Estimates for ideal, clean interfaces

Task: estimate the estimated r2SCAN+rVV10 result for the Ag(111)/Mo2C(111) (ζ-Fe2N structure) interface (remark: this method has passed no lab check, and failed one on pairs that react).
Answer: interfacial work of separation 2.33 J m⁻²

Task: estimate the estimated r2SCAN+rVV10 result for NbSe3(001) (P2_1/m)/TiN(100) (Fm-3m).
Answer: interfacial work of separation 0.96 J m⁻²

Q: What does estimated r2SCAN+rVV10 give for Li3As(0001) (P6_3/mmc)/BaAgP(11-20) (P6_3/mmc)?
A: The interfacial work of separation is 0.87 J m⁻².

Task: estimate the estimated r2SCAN+rVV10 result for RbN3(112) (I4/mcm)/NaBr(100) (Fm-3m).
Answer: interfacial work of separation 0.25 J m⁻²

Q: What does estimated r2SCAN+rVV10 give for Nb3B2(110) (P4/mbm)/SnO2(100) (P4_2/mnm) (remark: this method failed a lab check: work of separation)?
A: The interfacial work of separation is 4.69 J m⁻².

Task: estimate the estimated r2SCAN+rVV10 result for LaPt2(100) (Fd-3m)/Sr2Sn(001) (Pnma) (remark: this method failed a lab check: work of separation).
Answer: interfacial work of separation 1.73 J m⁻²

Q: What does estimated r2SCAN+rVV10 give for Im-3m Cr(110) on P63/mmc V2AlC(0001)?
A: The interfacial work of separation is 4.88 J m⁻².

Q: What does estimated r2SCAN+rVV10 give for In(110) (I4/mmm)/Ni3B(010) (Pnma)?
A: The interfacial work of separation is 3.16 J m⁻².